triclinic C31H26Cl2O4S2 [P1] by ML-r²SCAN+rVV10 → hole mass 14.5 mₑ